{"compound": "amorphous Si82La18 oxynitride with 47% N", "method": "ML-r2SCAN+rVV10", "remark": "a learned potential made the glass", "energy of formation from the elements [eV per atom]": -2.17}
{"compound": "amorphous Ti59In28Au13 oxide", "method": "ML-r2SCAN+rVV10", "remark": "a learned potential made the glass", "energy of formation from the elements [eV per atom]": -2.75}
{"compound": "amorphous Zr61Sr23Co16 oxynitride with 13% N", "method": "ML-r2SCAN+rVV10", "remark": "a learned potential made the glass", "energy of formation from the elements [eV per atom]": -3.11}
{"compound": "amorphous Sn64Hf36 oxide", "method": "ML-r2SCAN+rVV10", "remark": "a learned potential made the glass", "energy of formation from the elements [eV per atom]": -2.43}
{"compound": "non-crystalline Ti0.71B0.17Si0.12O1.92", "method": "ML-r2SCAN+rVV10", "remark": "a learned potential made the glass", "energy of formation from the elements [eV per atom]": -3.10}
{"compound": "non-crystalline Se0.56Ga0.28Ge0.16", "method": "ML-r2SCAN+rVV10", "remark": "a learned potential made the glass", "energy of formation from the elements [eV per atom]": -0.44}
{"compound": "a-Co0.83Si0.1Cr0.07", "method": "ML-DFT-r2SCAN", "remark": "a learned potential made the glass", "energy of formation from the elements [eV per atom]": 0.06}
{"compound": "amorphous Zn67Si20W9Ge4 oxide", "method": "ML-r2SCAN+rVV10", "remark": "a learned potential made the glass", "energy of formation from the elements [eV per atom]": -2.03}
{"compound": "a-Ni0.45W0.43Zr0.12", "method": "ML-DFT-r2SCAN", "remark": "a learned potential made the glass", "energy of formation from the elements [eV per atom]": 0.12}
{"compound": "amorphous In54Co34Y12 oxynitride with 29% N", "method": "ML-r2SCAN+rVV10", "remark": "a learned potential made the glass", "energy of formation from the elements [eV per atom]": -1.55}
{"compound": "non-crystalline S0.66Zr0.2Co0.1Y0.04", "method": "ML-DFT-r2SCAN", "remark": "a learned potential made the glass", "energy of formation from the elements [eV per atom]": -1.17}
{"compound": "non-crystalline Se0.76Nb0.14Ge0.1", "method": "ML-r2SCAN+rVV10", "remark": "a learned potential made the glass", "energy of formation from the elements [eV per atom]": -0.27}
{"compound": "non-crystalline Y0.47Ti0.33Hf0.13Zr0.07O1.77", "method": "ML-r2SCAN+rVV10", "remark": "a learned potential made the glass", "energy of formation from the elements [eV per atom]": -3.69}
{"compound": "amorphous Bi82H18 at 2.240 g/cm³", "method": "ML-r2SCAN+rVV10", "remark": "a learned potential made the glass", "energy of formation from the elements [eV per atom]": 0.10}
{"compound": "non-crystalline C0.85In0.12Fe0.03", "method": "ML-DFT-r2SCAN", "remark": "a learned potential made the glass", "energy of formation from the elements [eV per atom]": 0.30}
{"compound": "non-crystalline boron-nitrogen-hydrogen (67 at.% B, 10 at.% N and 23 at.% H, mass density 2.803 g cm⁻³)", "method": "ML-r2SCAN+rVV10", "remark": "a learned potential made the glass", "energy of formation from the elements [eV per atom]": 0.07}
{"compound": "non-crystalline Lu0.82Hf0.12Bi0.06O1.56", "method": "ML-r2SCAN+rVV10", "remark": "a learned potential made the glass", "energy of formation from the elements [eV per atom]": -3.60}
{"compound": "non-crystalline Sb0.58Te0.31S0.11", "method": "ML-r2SCAN+rVV10", "remark": "a learned potential made the glass", "energy of formation from the elements [eV per atom]": 0.02}
{"compound": "non-crystalline Zr0.85H0.15 (mass density 2.296 g cm⁻³)", "method": "ML-r2SCAN+rVV10", "remark": "a learned potential made the glass", "energy of formation from the elements [eV per atom]": 0.00}
{"compound": "a-Ca0.6Zr0.21Mg0.1B0.09", "method": "ML-DFT-r2SCAN", "remark": "a learned potential made the glass", "energy of formation from the elements [eV per atom]": 0.10}
{"compound": "non-crystalline silicon-hydrogen (76 at.% Si and 24 at.% H, mass density 2.261 g cm⁻³)", "method": "ML-r2SCAN+rVV10", "remark": "a learned potential made the glass", "energy of formation from the elements [eV per atom]": 0.24}
{"compound": "non-crystalline Zr0.52Ti0.32Nb0.16O2.08", "method": "ML-r2SCAN+rVV10", "remark": "a learned potential made the glass", "energy of formation from the elements [eV per atom]": -3.42}
{"compound": "amorphous Al47Ba31Co22 oxynitride with 38% N", "method": "ML-r2SCAN+rVV10", "remark": "a learned potential made the glass", "energy of formation from the elements [eV per atom]": -2.19}
{"compound": "non-crystalline Se0.63Te0.2Ge0.13As0.04", "method": "ML-r2SCAN+rVV10", "remark": "a learned potential made the glass", "energy of formation from the elements [eV per atom]": -0.03}
{"compound": "non-crystalline Ta0.72Nb0.2Y0.08O2.42", "method": "ML-r2SCAN+rVV10", "remark": "a learned potential made the glass", "energy of formation from the elements [eV per atom]": -3.05}
{"compound": "non-crystalline Zn0.73N0.17H0.1 (mass density 2.413 g cm⁻³)", "method": "ML-r2SCAN+rVV10", "remark": "a learned potential made the glass", "energy of formation from the elements [eV per atom]": 0.07}
{"compound": "amorphous As30Ga24Y8Te38", "method": "ML-r2SCAN+rVV10", "remark": "a learned potential made the glass", "energy of formation from the elements [eV per atom]": -0.29}
{"compound": "amorphous Zr55Cr45 oxide", "method": "ML-r2SCAN+rVV10", "remark": "a learned potential made the glass", "energy of formation from the elements [eV per atom]": -2.94}
{"compound": "non-crystalline Ge0.91In0.09O1.96", "method": "ML-r2SCAN+rVV10", "remark": "a learned potential made the glass", "energy of formation from the elements [eV per atom]": -1.69}
{"compound": "a-Mo0.67Nb0.26Al0.07", "method": "ML-DFT-r2SCAN", "remark": "a learned potential made the glass", "energy of formation from the elements [eV per atom]": 0.21}
{"compound": "non-crystalline lanthanum titanium oxynitride (Ti/(La+Ti) = 0.36, N/(N+O) = 0.3)", "method": "ML-r2SCAN+rVV10", "remark": "a learned potential made the glass", "energy of formation from the elements [eV per atom]": -3.01}
{"compound": "non-crystalline In0.45Sn0.28Zn0.14Ge0.13O1.64", "method": "ML-r2SCAN+rVV10", "remark": "a learned potential made the glass", "energy of formation from the elements [eV per atom]": -1.75}